K4AgCl5 (Immm) | ML-r2SCAN shifted to the HSE06 gap | refractive index at 589 nm 1.63
Y4Ir3Bi8 (P-4m2) | ML-r2SCAN+rVV10 | states at Fermi level with spin-orbit coupling 0.503 per eV per atom
In0.4375Ga0.5625As0.0625P0.9375/Zn0.5625Cd0.4375Se0.75Te0.25 on GaAs(001) | ML-HSE06 + spin-orbit coupling | predicted second layer's gap 1.46 eV
GaPt$_{2}$Rh (Fmmm, #69) | ML-r2SCAN meta-GGA | cohesive energy 5.34 eV/atom